Properties predicted by machine learning for materials that may not exist (not first-principles results):

At the ML-DFT-r2SCAN level, a dilute Mo solute in Ca in P63/mmc shows an enthalpy of solution from the pure element of 1.83 eV.
At the ML-r2SCAN with HSE06 band edges level, interstitial H in MgCrO4 in Cmcm (remark: further charges may be stable) shows a donor level (+1/0) above E_v of 2.29 eV.